At the ML-DFT-r2SCAN level, La$_2$ONb (Pmm2) shows an interband part of Im ε(ω) at a photon energy of 1 eV of 34.3.
According to ML-DFT-r2SCAN, In$_4$Ir$_4$Y$_3$ (Immm) has an interband part of Im ε(ω) at a photon energy of 1 eV of 39.2.
According to ML-DFT-r2SCAN, NiBa$_3$ (Cmcm) has an interband part of Im ε(ω) at a photon energy of 1 eV of 27.9.
According to ML-DFT-r2SCAN, ZnPt$_4$Nd (F$\bar{4}$3m) has an interband part of Im ε(ω) at a photon energy of 1 eV of 36.3.
At the ML-DFT-r2SCAN level, Rh$_{11}$Ga$_{12}$Zn$_3$Ca$_2$Sr$_8$ (P$\bar{4}$m2) shows an interband part of Im ε(ω) at a photon energy of 1 eV of 33.6.
According to ML-DFT-r2SCAN, SnMn$_2$Hf (P6$_3$/mmc) has an interband part of Im ε(ω) at a photon energy of 1 eV of 32.3.
At the ML-DFT-r2SCAN level, Ga$_3$Sc (Cmcm) shows an interband part of Im ε(ω) at a photon energy of 1 eV of 46.5.
According to ML-DFT-r2SCAN, Pt$_3$Sn$_7$Co$_2$Sr$_4$Se (P1) has an interband part of Im ε(ω) at a photon energy of 1 eV of 27.0.
According to ML-r2SCAN+rVV10, Bi$_5$Sn$_2$AgGaSr$_2$ (C2/m) has an interband part of Im ε(ω) at a photon energy of 1 eV of 36.7.
At the ML-DFT-r2SCAN level, Zr$_3$Mg$_3$Sc (P6$_3$/m) shows an interband part of Im ε(ω) at a photon energy of 1 eV of 39.2.
At the ML-DFT-r2SCAN level, Pt$_9$Sr$_2$Ba (R$\bar{3}$m) shows an interband part of Im ε(ω) at a photon energy of 1 eV of 39.8.
According to ML-DFT-r2SCAN, Al$_2$CuMg (Pc) has an interband part of Im ε(ω) at a photon energy of 1 eV of 47.1.
At the ML-DFT-r2SCAN level, Ca4Yb2Al3 (I4mm) shows an interband part of Im ε(ω) at a photon energy of 1 eV of 32.5.
According to ML-DFT-r2SCAN, Er2Pd3IGa4 (P-4m2) has an interband part of Im ε(ω) at a photon energy of 1 eV of 31.6.
At the ML-DFT-r2SCAN level, GaCu$_3$La$_3$ (P4/mcc) shows an interband part of Im ε(ω) at a photon energy of 1 eV of 45.5.
At the ML-r2SCAN+rVV10 level, VCs$_2$Cl (Cmcm) shows an interband part of Im ε(ω) at a photon energy of 1 eV of 4.72.